Formula & Functional & Remark & per-atom formation energy [eV atom⁻¹] \\
\hline
glassy Ga$_{32}$Si$_{17}$Te$_{11}$Se$_{40}$ & ML-r2SCAN+D3 & a learned potential made the glass & -0.4 \\